To the reader: each result here is what a machine-learned model estimates the named functional would give, not a calculation or measurement. Some random noise has been added.

Using ML-HSE06, we find that the pair binding energy (neutral defects, positive means attraction) for an interstitial Li atom next to an interstitial vanadium atom in zircon (ZrSiO4) is 0.0 eV.
With ML-HSE06, the association energy (neutral defects, energy cost of separating the pair) for As on Si's site next to interstitial Ni in diamond cubic Si (Fd-3m) is 0.6 eV.
Note on interstitial B next to interstitial Cr in HfZrO4 (Pc, an ordered alloy): binding energy (positive if they attract) (between neutral defects) with ML-HSE06 is -0.1 eV.
For the WGe2 (MoSi2 type)/Si(111) interface with one scandium atom in an interstitial position (remark: an idealized interface), the segregation energy (best interface site versus semiconductor bulk, negative values favour pile-up) at the ML-r2SCAN level of theory is -1.82 eV.
The entry for boron at a site normally held by Si at the Er2Pt (relaxed from COD 1524412)/Si(100) interface (remark: an idealized interface) records the ML-r2SCAN bulk-to-interface transfer energy (dopant energy at the best interface site minus that in the semiconductor) as -1.1 eV.
Note that the ML-HSE06 association energy for neutral pair from neutral constituents (positive if bound) for the F_i-V_Ti complex in antiferrodistortive TiSrO3 is about 1.2 eV.
As for the Co(0001)/CaF2(111) boundary decorated with fluorine at a dose of 7.9e14 cm^-2 (remark: not checked against measurements), the relaxed separation work (lower of the values for leaving the impurity on the film or on the substrate) with ML-r2SCAN comes out at about 0.50 J m-2.
